ML estimates for real and hypothetical materials.

We ran ML-HSE06 + spin-orbit coupling on the gallium arsenide/Al<sub>0.75</sub>Ga<sub>0.25</sub>As<sub>0.375</sub>P<sub>0.625</sub> heterojunction, strained to GaAs (001) (remark: this method failed a lab check) and found that its hole barrier from the first layer into the second is 0.6 eV.
We ran ML-r²SCAN on PdPtCuZn intermetallic (F-43m, No. 216) and found that its predicted band gap is 0.0 eV.
When β-Ga2O3/β-AlIn0.25Ga0.75O3 on β-Al0.5Ga1.5O3(010) is calculated with an ML model of a dielectric-dependent hybrid + spin-orbit coupling (remark: this method failed a lab check), the hole barrier from the first layer into the second is 0.1 eV.
When amorphous Si<sub>8</sub>As<sub>22</sub>Te<sub>27</sub>Se<sub>43</sub> is calculated with ML-r2SCAN+D3 (remark: a learned potential made the glass), the predicted gap without tail states is 1.4 eV.
When MnFe<sub>4</sub>Si<sub>2</sub>B<sub>3</sub>W (Cmcm, No. 63) is calculated with ML-r²SCAN, the plasma frequency is 2.4 eV.
We ran ML-r²SCAN on a Be<sub>8</sub>Ca<sub>8</sub>Sn<sub>16</sub>BiP<sub>31</sub>(01-1) slab (P1, No. 1) and found that its surface energy is 0.8 J/m².
When a Li<sub>4</sub>MnSi<sub>2</sub>S<sub>7</sub>(001) slab (Cc, No. 9) (from the bulk band edges) is calculated with ML-HSE06, the ionization potential is 6.7 eV.
We ran ML-r²SCAN on the (120) facet of Cd<sub>6</sub>PtO<sub>8</sub> (cadmium platinum oxide) (Cmcm, No. 63) and found that its ionization potential is 5.0 eV.
We ran ML-r²SCAN on RbGaNb<sub>2</sub>O<sub>7</sub> (rubidium gallium niobium oxide) (Imma, No. 74) and found that its electronic permittivity by r2SCAN is 4.4.
When the (001) facet of BaY<sub>2</sub>O<sub>4</sub> (barium yttrium oxide) (Pnma, No. 62) is calculated with ML-r²SCAN, the ionization potential is 4.9 eV.
We ran ML-r2SCAN+rVV10 on the gallium telluride monolayer/rhenium(0001) interface and found that its unrelaxed work of separation is 1.2 J/m².
When amorphous Ca37S36Sb27 oxide is calculated with ML-r2SCAN+rVV10 (remark: a learned potential made the glass), the Young's modulus is 50 GPa.
We ran ML-r²SCAN on Ba2Si3O8 (P21) and found that its energy of formation is -3.2 eV per atom.
When neutral V<sub>O</sub> in LiAlO<sub>2</sub> (lithium aluminium oxide) (Pna2<sub>1</sub>, No. 33) (O-rich) is calculated with ML-r2SCAN+rVV10, the defect formation energy is 6.9 eV.
When amorphous (Al<sub>2</sub>O<sub>3</sub>)<sub>0.356</sub>(HfO<sub>2</sub>)<sub>0.519</sub>(La<sub>2</sub>O<sub>3</sub>)<sub>0.126</sub> is calculated with ML-r2SCAN+rVV10 (remark: a learned potential made the glass), the Young's modulus is 128 GPa.
We ran ML-r²SCAN on neutral V<sub>Zn</sub> in ZnCr<sub>2</sub>S<sub>4</sub> (zinc thiochromite) (Fd-3m, No. 227) (Zn-rich) and found that its defect formation energy is 3.4 eV.
We ran ML-r²SCAN on hafnium nitride in contact with AlGaAs<sub>2</sub>(001) and found that its interface energy is 1.0 J/m².
When I<sub>Te</sub> in CaLa<sub>2</sub>Te<sub>4</sub> (calcium lanthanum telluride) (Fd-3m, No. 227) is calculated with ML-HSE06 (remark: further charges may be stable), the transition level above valence band (+1/0) is 2.2 eV.
When amorphous Ge<sub>33</sub>Se<sub>67</sub> is calculated with an ML model of a learned potential, the density is 3.9 g/cm³.
When Au<sub>6</sub>ZnGe<sub>2</sub> (gold zinc germanide) (C2/m, No. 12) is calculated with ML-HSE06, the predicted band gap is 0.0 eV.
When GdB<sub>2</sub> (gadolinium diboride) (P6/mmm, No. 191) is calculated with ML-LDA, the bulk modulus is 165 GPa.
We ran ML-r2SCAN+rVV10 on a SrGd<sub>2</sub>O<sub>4</sub>(001)/PtTe(0001) stack (remark: this method failed a lab check) and found that its work of separation is 0.5 J/m².
We ran ML-r2SCAN+rVV10 on the (P_S + S_P) defect complex in La<sub>8</sub>P<sub>4</sub>S<sub>3</sub> (R-3m, No. 166) (charge: 0) and found that its energy to exchange two nearby atoms is 0.0 eV.
We ran ML-HSEsol on ScAgBr<sub>4</sub> (scandium silver bromide) (Cmmm, No. 65) and found that its predicted band gap is 2.7 eV.
We ran an ML model of a dielectric-dependent hybrid + spin-orbit coupling on La0.5Bi0.5ScO3/PbZr0.25Ge0.75O3 on SrTiO3(001) (remark: this method failed a lab check) and found that its electron barrier from the first layer into the second is -0.7 eV.
When the (010) facet of Ti<sub>4</sub>VCo<sub>5</sub> intermetallic (Cmc2<sub>1</sub>, No. 36) is calculated with ML-r²SCAN, the surface energy is 2.3 J/m².
When Zn<sub>2</sub>GeSiN<sub>4</sub> (P2<sub>1</sub>, No. 4) is calculated with ML-HSE06 with spin-orbit coupling where it matters, over all directions, the mean electron mass is 0.3 electron masses.
When TaPt<sub>2</sub> in contact with gallium phosphide (001) is calculated with ML-r2SCAN with HSE06 band edges (remark: this method failed a lab check), the electron barrier is 1.2 eV.
When La<sub>2</sub>Pt<sub>7</sub>In<sub>12</sub> intermetallic (R3m, No. 160) is calculated with ML-r²SCAN, the energy of formation is -0.7 eV per atom.
We ran ML-r²SCAN on Sc4RuGa3 (Pmm2) and found that its predicted band gap is 0.0 eV.
We ran ML-r2SCAN with HSE06 band edges on P<sub>Si</sub> in MnAlSi (manganese aluminum silicide) (I4mm, No. 107) (remark: further charges may be stable) and found that its transition level above valence band (+1/0) is 1.7 eV.
We ran ML-r2SCAN+U+rVV10 and HSE06 on Ba<sub>6</sub>Mg<sub>4</sub>V<sub>2</sub>Rh<sub>3</sub>S<sub>20</sub> (C2/c, No. 15) and found that its electronic permittivity is 6.8.